| Compound | Space group | System | Functional | Remark | Result |
|---|---|---|---|---|---|
| amorphous Ge18As16Se35Te31 | - | - | ML-r2SCAN meta-GGA | a learned potential made the glass | DC dielectric constant 14.2 |
| Bi2Se3(0001)/MnSe(100) heterojunction | - | - | ML-r²SCAN+rVV10 with HSE06 band edges | - | VBO (film relative to the substrate) -0.88 eV |
| β-Al0.5Ga1.5O3/β-Al0.75In0.25GaO3 on β-AlGaO3(010) | - | - | an ML model of a dielectric-dependent hybrid + spin-orbit coupling | this method failed a lab check | CBO (second layer relative to the first layer) -0.02 eV |
| TaRu2Ge | P63/mmc | - | ML-DFT (PBEsol) | - | bulk resistivity at room temperature 83 μΩ·cm |
| Ag host with Sr solute at T = 550 K | - | - | ML-r2SCAN meta-GGA | - | grain-boundary segregation free energy ΔG_seg -0.92 eV |
| monolayer ZrS3 on HfTe2 | - | - | ML-r²SCAN+rVV10 | - | unrelaxed work of separation W_sep 0.26 J m⁻² |
| CuAu(101) on a Zr-terminated SrZrO3(101) (orthorhombic perovskite type) substrate | - | - | ML-r²SCAN+rVV10 | this method failed a lab check | ideal work of separation 1.15 J m⁻² |
| (0001)-oriented Fe6CSb2 surface | P-3m1 | - | ML-r2SCAN meta-GGA | - | surface energy γ 0.73 J m⁻² |
| Ca2YTaO6 | Fm-3m | - | ML-HSE06 hybrid DFT | - | estimated E_gap 4.88 eV |
| zinc silicon phosphide (ZnSiP2) | Cmcm | (001) surface | ML-r2SCAN meta-GGA | - | IP 5.35 eV |
| yttrium (Y) | P63/mmc | Ni at infinite dilution | ML-r2SCAN meta-GGA | - | E_sol relative to the pure solute element 0.48 eV |
| Pd host with Ta solute at T = 550 K | - | - | ML-r2SCAN meta-GGA | - | grain-boundary segregation free energy ΔG_seg -0.05 eV |